{"compound": "LuB2 on Ge(110)", "method": "ML-r2SCAN with HSE06 band edges", "remark": "this method failed a lab check", "n-type Schottky barrier height [eV]": 0.50}
{"compound": "GdLa₃O₄Br₄", "space_group": "P4mm", "system": "oxygen vacancy (V_O)", "method": "ML-DD-RSH-CAM", "remark": "further charges may be stable", "transition level ε(+1/0) measured from the VBM [eV]": 4.65}
{"compound": "VTi₃C₃", "space_group": "Cmcm", "method": "ML-DFT (r2SCAN)", "formation energy per atom [eV per atom]": -0.80}
{"compound": "MoZn₂SrN₄", "space_group": "Pna2₁", "system": "(100) slab, from the bulk band edges", "method": "ML-DFT (r2SCAN)", "ionization potential [eV]": 4.53}
{"compound": "single-layer Bi₂Se₃/Sb(011̄2) interface", "method": "ML-r2SCAN+rVV10", "unrelaxed W_sep [J m⁻²]": 0.34}
{"compound": "TaSb₃Te₃Pd₄", "space_group": "P1̄", "system": "(100) slab", "method": "ML-DFT (r2SCAN)", "E_vac − EF [eV]": 4.80}
{"compound": "V₂ThHgO₈", "space_group": "I4̄m2", "system": "(100) slab, from the bulk band edges", "method": "ML-DFT (r2SCAN)", "ionization potential [eV]": 7.76}
{"compound": "BeRb₂O₂", "space_group": "P2₁/c", "method": "ML-DFT (r2SCAN)", "bulk modulus K [GPa]": 30.9}
{"compound": "single-layer HfS₂/Cr(100) interface", "method": "ML-r2SCAN+rVV10 with HSE06 band edges", "remark": "this method failed a lab check", "n-type Schottky barrier height [eV]": 0.59}
{"compound": "Ta₂ReBPRu₅", "space_group": "P4/mbm", "method": "ML-DFT (r2SCAN)", "unscreened plasma frequency [eV]": 3.27}
{"compound": "VNa₂Cl₆", "space_group": "P3̄", "system": "Naᵢ diffusion, ion charge: 1, path: the easiest", "method": "ML-HSE06 on a learned potential's paths", "activation barrier for hopping [eV]": 0.34}
{"compound": "amorphous 66SiO₂·34SrO", "method": "ML-r2SCAN+rVV10", "remark": "a learned potential made the glass", "mass density (ρ) [g/cm³]": 3.18}
{"compound": "SmRh(100) (Pm3̄m)/W₂B(001) (I4/mcm), coincidence cell 2", "method": "ML-r2SCAN+rVV10", "remark": "this method failed a lab check", "work of separation [J m⁻²]": 5.06}
{"compound": "Fe₂MgO₄", "space_group": "P2₁/m", "method": "ML-DFT (r2SCAN)", "average LTC at 300 K excluding isotope scattering, from r2SCAN Boltzmann transport calculations [W m⁻¹ K⁻¹]": 4.5}
{"compound": "scheelite-structured LiYF₄(112) with a Nb(110) overlayer", "method": "ML-r2SCAN+rVV10 with HSE06 band edges", "n-type Schottky barrier height [eV]": 3.48}
{"compound": "C₁₅H₁₄Br₂O₂", "space_group": "P1̄", "method": "ML-r2SCAN+rVV10", "valence-band hole effective mass [mₑ]": 8.5}